1. WCo14VAl7La7O40 (space group Cm, monoclinic): ML-r2SCAN+U hole mass 14.4 m_0